Estimates, from a fitted model

Columns: ML-estimated band gap [electron volts]; ML-estimated linear thermal expansion coefficient [10⁻⁶/K]; ML-estimated thermal conductivity [W/(cm K)]; ML-estimated modulus of compression [GPa]
LiFe0.48In0.52Te2: 1.0 11.9 0.021 27.4
Zr0.86Ta1.14N3.03O0.12: 1.7 6.8 0.046 266
Ca0.6Ba0.4Ge2As2 [P42mc]: 0.77 13.0 0.016 53
Li0.97K0.03I: 6.0 57.1 0.009 19.5
In5As3S0.24Se2.76 [Pmm2]: 1.0 8.0 0.022 37.8
Cs3Tb10O4Cl21: 5.0 22.5 0.009 34.5
CdGa2SeS3: 3.1 7.9 0.021 46.0
Dy0.8Ce0.2V2BiO8 [I41/amd]: 2.6 5.3 0.026 115